Properties predicted by machine learning for real and hypothetical materials.

1. Li₂NiPb₃O₈ (P4₃32), neutral Va(O), O-rich: ML-r2SCAN E_f 2.05 eV
2. SrZr0.25Ti0.75O3/Ba0.5Pb0.5Hf0.25Ge0.75O3 on Ba0.5Sr0.5Hf0.25Sn0.75O3(001): an ML model of a dielectric-dependent hybrid with spin–orbit coupling (remark: this method failed a lab check) CBO (Ba₀.₅Pb₀.₅Hf₀.₂₅Ge₀.₇₅O₃ − SrZr₀.₂₅Ti₀.₇₅O₃) -0.09 eV
3. BaMg₂P₂(10-11) with an AuSn₄(010) overlayer: ML-r²SCAN+rVV10 with HSE06 band edges (remark: this method failed a lab check) Schottky barrier height for electrons 0.72 eV
4. (01-15)-oriented ScZr₂TlB₅ surface (R-3m): ML-r2SCAN DFT-r2SCAN adsorption energy of atomic hydrogen -1.08 eV
5. Pr2B4O8ICl (P-1): ML-r2SCAN CBM effective mass 3.4 m_0
6. RhIn₃₁Sb₃₂ (Cm): ML-r²SCAN+rVV10 estimated electronic band gap 0.00 eV
7. amorphous Sb oxynitride with 20% N: an ML model of a learned potential mass density 5.02 g/cc
8. VS2 (C2/m), S migration by the vacancy mechanism, path: the easiest: ML-r²SCAN+rVV10 on a learned potential's paths migration energy 0.84 eV
9. Ga(010) coating on SrF₂(111) (fluorite structure): ML-r²SCAN+rVV10 with HSE06 band edges Schottky barrier height for electrons 3.47 eV
10. Cu(111) coating on ZrO₂(210) (polar orthorhombic hafnia structure): ML-r²SCAN+rVV10 with HSE06 band edges Schottky barrier height for electrons 2.12 eV
11. (001)-oriented RhTa₂O₆ surface (P4₂/mnm), from the bulk band edges: ML-HSE06 valence band maximum below the vacuum level 5.49 eV
12. non-crystalline Mg-Si-La-O-N (cation ratio Mg:Si:La = 66:28:6, N/(N+O) = 0.08): ML-HSE06 (remark: a learned potential made the glass) estimated bandgap with tail states 4.39 eV
13. non-crystalline Hf₀.₆₈Al₀.₃₂Ox: ML-r²SCAN+rVV10 (remark: a learned potential made the glass) formation energy -3.59 eV atom⁻¹
14. BeAs₂ (C2/c), N(As), in the growth that favours it most: ML-r²SCAN with HSE06 band edges (remark: further charges may be stable) formation energy with the Fermi level at midgap 2.86 eV
15. (010)-oriented CuGaGe₂P₄ surface (Pc): ML-r²SCAN+rVV10 E_surf 1.01 J m⁻²
16. CaYAgS₃ (Cmcm): ML-r2SCAN hole effective mass 1.03 m_0